In–Sb–S glass (64 at.% In, 16 at.% Sb and 20 at.% S) was studied in ML-r2SCAN+rVV10 (remark: a learned potential made the glass), where its average CN equals 4.5.

Within ML-r2SCAN meta-GGA, Fe–Cr–Nb glass (78 at.% Fe, 14 at.% Cr and 8 at.% Nb) (remark: a learned potential made the glass) is found to have an average CN of 12.7.

Within ML-r2SCAN+rVV10, Ge–As–Te–Se glass (10 at.% Ge, 23 at.% As, 51 at.% Te and 16 at.% Se) (remark: a learned potential made the glass) is found to have an average CN of 2.5.

Within ML-r2SCAN+rVV10, Ta–N–O glass (47 at.% Ta, 43 at.% N and 10 at.% O, 2.595 g/cm3) (remark: a learned potential made the glass; the potential biases the coordination) is found to have an average CN of 4.6.

Ga–Ge–Te glass (5 at.% Ga, 7 at.% Ge and 88 at.% Te) was studied in ML-r2SCAN+rVV10 (remark: a learned potential made the glass), where its average CN equals 2.4.

Mo–Ti–W–B glass (39 at.% Mo, 8 at.% Ti, 5 at.% W and 48 at.% B) was studied in ML-r2SCAN meta-GGA (remark: a learned potential made the glass), where its average CN equals 11.0.

Zn–Si–S glass (48 at.% Zn, 14 at.% Si and 38 at.% S) was studied in ML-r2SCAN+rVV10 (remark: a learned potential made the glass), where its average CN equals 4.7.

Within ML-r2SCAN+rVV10, Ge–Te–S glass (18 at.% Ge, 44 at.% Te and 38 at.% S) (remark: a learned potential made the glass) is found to have an average CN of 2.4.

Sn–Ge–Te–Se glass (14 at.% Sn, 53 at.% Ge, 21 at.% Te and 12 at.% Se) was studied in ML-r2SCAN+rVV10 (remark: a learned potential made the glass), where its average CN equals 3.4.

As–Te–Se glass (43 at.% As, 19 at.% Te and 38 at.% Se) was studied in ML-r2SCAN+rVV10 (remark: a learned potential made the glass), where its average CN equals 2.4.

Within ML-r2SCAN+rVV10, Ge–Te–Se glass (22 at.% Ge, 42 at.% Te and 36 at.% Se) (remark: a learned potential made the glass) is found to have an average CN of 2.5.

Within ML-r2SCAN+rVV10, La–B–N glass (52 at.% La, 14 at.% B and 34 at.% N, 2.253 g/cm3) (remark: a learned potential made the glass; the potential biases the coordination) is found to have an average CN of 6.2.

Ni–Ge–Te–S glass (6 at.% Ni, 17 at.% Ge, 36 at.% Te and 41 at.% S) was studied in ML-r2SCAN+rVV10 (remark: a learned potential made the glass), where its average CN equals 2.6.

Within ML-r2SCAN+rVV10, Nb–Ge–Si–As glass (39 at.% Nb, 16 at.% Ge, 23 at.% Si and 22 at.% As) (remark: a learned potential made the glass) is found to have an average CN of 8.9.

Within ML-r2SCAN+rVV10, amorphous C45H34Si12N9 at 2.795 g/cm³ (remark: a learned potential made the glass; the potential biases the coordination) is found to have an average CN of 3.7.

Al–Zr–Ta–N glass (31 at.% Al, 29 at.% Zr, 20 at.% Ta and 20 at.% N) was studied in ML-r2SCAN meta-GGA (remark: a learned potential made the glass), where its average CN equals 10.9.

Within ML-r2SCAN+rVV10, Hf–Sb–Te–S glass (5 at.% Hf, 20 at.% Sb, 70 at.% Te and 5 at.% S) (remark: a learned potential made the glass) is found to have an average CN of 2.7.

Sn–Ge–Si–S glass (8 at.% Sn, 68 at.% Ge, 7 at.% Si and 17 at.% S) was studied in ML-r2SCAN+rVV10 (remark: a learned potential made the glass), where its average CN equals 3.7.

Within ML-r2SCAN+rVV10, Si–Te–Se glass (32 at.% Si, 19 at.% Te and 49 at.% Se) (remark: a learned potential made the glass) is found to have an average CN of 2.6.

Within ML-r2SCAN+rVV10, Al–Nb glass (66 at.% Al and 34 at.% Nb, 2.199 g/cm3) (remark: a learned potential made the glass; the potential biases the coordination) is found to have an average CN of 8.0.

Within ML-r2SCAN+rVV10, W–Te–H glass (25 at.% W, 32 at.% Te and 43 at.% H, 2.353 g/cm3) (remark: a learned potential made the glass; the potential biases the coordination) is found to have an average CN of 4.0.

SiBN glass (atomic ratio Si:B:N = 11:61:28, 2.272 g/cm3) was studied in ML-r2SCAN+rVV10 (remark: a learned potential made the glass; the potential biases the coordination), where its average CN equals 4.0.

Within ML-r2SCAN+rVV10, Nb–Si–O–H glass (29 at.% Nb, 24 at.% Si, 12 at.% O and 35 at.% H, 2.384 g/cm3) (remark: a learned potential made the glass; the potential biases the coordination) is found to have an average CN of 5.0.

Within ML-r2SCAN+rVV10, Mg–C glass (6 at.% Mg and 94 at.% C, 2.289 g/cm3) (remark: a learned potential made the glass; the potential biases the coordination) is found to have an average CN of 3.2.